- S3 Se1 (No. 11), nitrogen substitutional on selenium: ML-r²SCAN+rVV10 with HSE06 band edges (remark: further charges may be stable) E(0/-1) - E$_{VBM}$ 0.9 eV
- Ge(TeO3)2 (P21/c), N on O's site: ML-r²SCAN with HSE06 band edges (remark: further charges may be stable) E(0/-1) - E$_{VBM}$ 2.2 eV
- ordered Mg$_{0.25}$Cd$_{0.75}$Se (No. 215), chromium substitutional on magnesium: ML-HSE06 (remark: further charges may be stable) E(0/-1) - E$_{VBM}$ 2.0 eV
- GGG (gadolinium gallium garnet), gallium vacancy: ML-r²SCAN with HSE06 band edges (remark: further charges may be stable) E(0/-1) - E$_{VBM}$ 1.8 eV